# A fitted model's guesses for materials that may not exist (not calculations)

Q: What does ML-r2SCAN+rVV10 give for monoclinic Cl3IInLi3S in P21/c, monoclinic?
A: The hole effective mass is 2.0 m_0.

Q: What does ML-r²SCAN give for monoclinic C11H17NO5 in P21, monoclinic?
A: The hole effective mass is 12 m_0.

Task: estimate the ML-r2SCAN+rVV10 result for Mg3(AsO4)2·8H2O in C2/m.
Answer: hole effective mass 14 m_0

Q: What does ML-r²SCAN give for Ca2LuNbSb8O18 in Pm?
A: The hole effective mass is 3 m_0.